Machine-learning estimates, not calculations

- MgAl$_{2}$Se$_{4}$(0001) (R$\bar{3}$m)/GeS$_{2}$(001) (P2$_{1}$/c) stack: surrogate r2SCAN+rVV10 separation work 0.2 J m-2
- Pm-3m YbPd(110) on I41/amd Zr9S2(001): surrogate r2SCAN+rVV10 separation work 2.7 J m-2